Values estimated by a neural network:

With ML-r2SCAN+rVV10, we obtain for Fm-3m Pt(111) on Fm-3m ScB12(111), fit 2 a contact potential difference Φ(film) − Φ(substrate) of 0.11 eV.
With ML-r2SCAN+rVV10, we obtain for LaMg₂(111) on a BaAg₅(0001) substrate a contact potential difference Φ(film) − Φ(substrate) of -1.06 eV.
With ML-r2SCAN+rVV10, we obtain for nickel carbide (011̄2) on a LiGa(111) substrate a contact potential difference Φ(film) − Φ(substrate) of 1.52 eV.
With ML-r2SCAN+rVV10, we obtain for platinum(111) on a TiW(100) [bcc (100)] substrate a contact potential difference Φ(film) − Φ(substrate) of 2.08 eV.
Calculations on yttrium antimonide (100) on a niobium diboride (101̄1) substrate with ML-r2SCAN+rVV10 yield a contact potential difference Φ(film) − Φ(substrate) of -0.29 eV.
Calculations on Sr₃SnO(110) on a hafnium disilicide (010) substrate with ML-r2SCAN+rVV10 yield a contact potential difference Φ(film) − Φ(substrate) of -3.28 eV.
Calculations on P-3m1 Ag2F(01-11) on Fm-3m Cu(100), fit 4 with ML-r2SCAN+rVV10 yield a contact potential difference Φ(film) − Φ(substrate) of 0.14 eV.
With ML-r2SCAN+rVV10, we obtain for molybdenum phosphide (101̄1) on a magnesium(0001) substrate a contact potential difference Φ(film) − Φ(substrate) of 0.52 eV.